Tl2SrTi2O6 [I4/mmm], (101) surface, from the bulk band edges | ML-r²SCAN | ionization potential: 4.9 eV
Al4BiO12Sc3 [C2/c], (22-1) surface | ML-r²SCAN | surface energy: 1.3 J/m²
amorphous Hf43Al10Se47 | ML-r2SCAN with HSE06's shift (remark: a learned potential made the glass; this method failed a lab check) | predicted Tauc gap: 2.5 eV
Ba3BiPt8 [R3m] | ML-r²SCAN | plasma frequency: 2.8 eV